# Approximate values from a learned model for materials that may not exist (not calculations)

[ML-DFT-r2SCAN] monoclinic Ba2Ir2Ti [C2/c]: Fermi-level density of states = 0.520 per eV per atom
[ML-DFT-r2SCAN] monoclinic Au4MgY [C2/m]: Fermi-level density of states = 0.360 per eV per atom
[ML-DFT-r2SCAN] monoclinic MgNi10Ru2 [C2/m]: Fermi-level density of states = 0.90 per eV per atom
[ML-DFT-r2SCAN] hexagonal Eu2La3Sb3 [P63/mcm]: Fermi-level density of states = 0.370 per eV per atom
[ML-DFT-r2SCAN] Mg3Zn3Al [R-3m]: Fermi-level density of states = 0.315 per eV per atom
[ML-DFT-r2SCAN] tetragonal Mg2SrY [P4/mmm]: Fermi-level density of states = 0.83 per eV per atom
[ML-DFT-r2SCAN] CuNi5Sn6Rh9 [C2/m]: Fermi-level density of states = 0.599 per eV per atom
[ML-DFT-r2SCAN] orthorhombic Ge2In3Mg4 [C222]: Fermi-level density of states = 0.304 per eV per atom